Learned estimates of DFT results for real and hypothetical materials (not first-principles results).

With ML-r²SCAN, we obtain for the Hf3Ge2–Si(100) interface, with Be segregated at the interface an interface energy E_int of 0.74 J/m^2.
With ML-r²SCAN, we obtain for Cu and Be on each other's sites in Be2CuCa2P3 [P63/mmc, No. 194] (charge: 0) a formation energy of a close antisite pair of 0.29 eV.
With ML-r²SCAN, we obtain for the IrFe2Ge (311) surface [F-43m, No. 216] an E_vac − EF of 4.40 eV.
With ML-r²SCAN, we obtain for BiSb2AsO6 [P-1, No. 2] (remark: without LO-TO splitting) a highest-frequency Γ mode without LO–TO splitting of 781 cm⁻¹.
Calculations on antisite gallium on the indium sublattice in ordered In0.2Ga0.8Sb [R3m, No. 160] with ML-r2SCAN+rVV10 with HSE06 band edges (remark: further charges may be stable) yield a (+1/0) defect level above the top of the valence band of 0.01 eV.
With ML-r2SCAN with HSE06 band edges, we obtain for substitutional chlorine on the oxygen site in barium molybdate [I41/a, No. 88] (in the growth that favours it most) (remark: further charges may be stable) a formation energy for EF in the middle of the band gap of 1.11 eV.
Calculations on strontium diffusion via vacancies in RhNdSr3O6 [R-3c, No. 167] (ion charge: 2, path: the easiest) with ML-r2SCAN on a learned potential's paths yield a migration barrier of 1.64 eV.
With ML-GW (G0W0@r2SCAN), we obtain for Sn2PbS5 [Pnma, No. 62] a predicted electronic band gap of 1.66 eV.